{"compound": "β-AlGaO3–β-Al0.75In0.5Ga0.75O3 heterointerface (substrate: β-AlIn0.5Ga0.5O3(001))", "method": "an ML model of a dielectric-dependent hybrid with spin–orbit coupling", "remark": "this method failed a lab check", "barrier height for holes going from β-AlGaO3 to β-Al0.75In0.5Ga0.75O3 [eV]": -0.15}
{"compound": "GaBAs2", "space_group": "I-42d", "method": "ML-r2SCAN+rVV10", "predicted energy band gap [eV]": 1.16}
{"compound": "Rb3AgTiO4 (rubidium silver titanium oxide)", "space_group": "P21/c", "method": "ML-r2SCAN meta-GGA", "E_form [eV/atom]": -2.00}
{"compound": "CaCuMgF7", "space_group": "P21/c", "method": "ML-r2SCAN meta-GGA", "incompressibility [GPa]": 74}
{"compound": "Ba2ZnS3", "space_group": "Pnma", "system": "(101) surface", "method": "ML-r2SCAN+rVV10", "specific surface energy [J m-2]": 0.66}
{"compound": "ZnNiCO4", "space_group": "Pnma", "system": "temperature: 300", "method": "ML-r2SCAN meta-GGA", "average LTC at 300 K excluding isotope scattering, from r2SCAN Boltzmann transport calculations [W m⁻¹ K⁻¹]": 4.4}
{"compound": "Ni3Sb/AlGaN2(10-10) contact", "method": "ML-r2SCAN with HSE06 band edges", "remark": "this method failed a lab check", "Ec − EF at the interface [eV]": 2.05}
{"compound": "W(110) on top of SiC(11−20) (4H type)", "method": "ML-r2SCAN+rVV10 with HSE06 band edges", "Ec − EF at the interface [eV]": 1.39}
{"compound": "SnMgSrGeTe2O12", "space_group": "P312", "system": "temperature: 300", "method": "ML-r2SCAN meta-GGA", "average LTC at 300 K excluding isotope scattering, from r2SCAN Boltzmann transport calculations [W m⁻¹ K⁻¹]": 7.5}
{"compound": "monolayer HfS2 on ZrSiS", "method": "ML-r2SCAN+rVV10 with HSE06 band edges", "remark": "this method failed a lab check", "Ec − EF at the interface [eV]": 0.27}
{"compound": "GaZnBSe4", "space_group": "Cccm", "method": "ML-HSE06+D3", "predicted energy band gap [eV]": 2.44}
{"compound": "Mn2Pd9Ga", "space_group": "P4/mmm", "method": "ML-GGA-PBEsol", "electrical resistivity at 300 K [μΩ·cm]": 20.6}